Estimates for ideal, clean interfaces

| Crystal | Theory | Remark | Work of separation [J/m²] |
|---|---|---|---|
| tetragonal TaMoN(001)/tetragonal CdZnTe$_{2}$(100) [zincblende (110)] stack | estimated r²SCAN+rVV10 | this method failed a lab check: work of separation | 0.69 |
| orthorhombic ZrPtGe(001)/tetragonal NbP(001) stack | estimated r²SCAN+rVV10 | - | 4.11 |
| tetragonal MoSi$_{2}$(001)/CuAu-type NbIr(110) stack | estimated r²SCAN+rVV10 | - | 4.55 |
| orthorhombic RuB$_{2}$(001)/cubic ZnTe(110) stack | estimated r²SCAN+rVV10 | this method failed a lab check: work of separation | 1.56 |
| orthorhombic Nb$_{5}$B$_{6}$(010)/m-LaVO$_{4}$(010) stack | estimated r²SCAN+rVV10 | this method failed a lab check: work of separation | 2.24 |
| tetragonal NbAs(101)/rhombohedral Ba$_{3}$Nb$_{2}$O$_{8}$(0001) stack | estimated r²SCAN+rVV10 | this method failed a lab check: work of separation | 0.35 |
| Fm-3m Na2Te(110) on R-3m B(11-20) | estimated r²SCAN+rVV10 | - | 0.85 |
| hexagonal NiSb(0001)/cubic SrTl(100) stack | estimated r²SCAN+rVV10 | - | 2.26 |